crystal; symmetry; method; ion-clamped dielectric constant
rhombohedral NaKGeF6; R-3; ML-DFT-r2SCAN; 1.90